Rough figures, taken from calculations and perturbed at random.

For reference, the approximate DFT (r2SCAN) E_seg (relative to bulk GaN) for In0.25Ga0.75N on (0001) GaN with Se substitution for N at the interface (sheet concentration of 0.95×10¹⁴ atoms/cm²) is -0.8 eV.
For a system consisting of Cd_Al or Cd_Ga at the AlAs/GaAs(001) interface (sheet concentration of 1.56×10¹⁴ atoms/cm²), the approximate DFT (r2SCAN) E_seg (relative to bulk AlAs) is about -0.07 eV.
Within the approximate DFT (r2SCAN) approximation, the E_seg (relative to bulk Al0.5Ga0.5As) for Sb in place of As at the interface of Al0.5Ga0.5As on GaAs(001) (0.78×10¹⁴ per cm²) takes the value -0.17 eV.
The approximate DFT (r2SCAN) segregation energy from bulk Ge for lead substituted for germanium or silicon at the interface of Ge grown on Si(110) (sheet concentration of 0.8×10¹⁴ atoms/cm²) is about 0.0 eV.
We consider Na as an interstitial at the interface of GaP on Si(001) (1.69×10¹⁴ per cm²), for which the approximate DFT (r2SCAN) E_seg (relative to bulk GaP) is -0.15 eV.
